Properties predicted by machine learning for known or invented materials (not calculations):

## Bi2Si2O7 (space group C2/m, No. 12)
ML-r2SCAN shifted to the HSE06 gap results
refractive index at long wavelengths: 1.98

## NaCrHfTe4 (space group Imma, No. 74)
ML-r2SCAN shifted to the HSE06 gap results
refractive index at long wavelengths: 3.21

## SrMg30CoO32 (space group P4/mmm, No. 123)
ML-r2SCAN+U shifted to the HSE06 gap results
refractive index at long wavelengths: 1.70

## Na3Nb4Al6As3O28 (space group C2/c, No. 15)
ML-r2SCAN+rVV10 shifted to the HSE06 gap results
refractive index at long wavelengths: 1.89

## Dy3Al5O12 (space group R-3m, No. 166)
ML-r2SCAN shifted to the HSE06 gap results
refractive index at long wavelengths: 1.83

## Y3Ag3ZrTe8 (space group R-3m, No. 166)
ML-r2SCAN+rVV10 shifted to the HSE06 gap results
refractive index at long wavelengths: 3.22

## RuBr4 (space group C2)
ML-r2SCAN+rVV10 shifted to the HSE06 gap results
refractive index at long wavelengths: 2.79

## trigonal FeGa2S4
ML-r2SCAN shifted to the HSE06 gap results
refractive index at long wavelengths: 2.45